1. tetragonal CaCeO2Te (I4mm): ML-r²SCAN bulk modulus B 65 GPa
2. orthorhombic Ho2SiO4Se (Pbcm): ML-r²SCAN bulk modulus B 130 GPa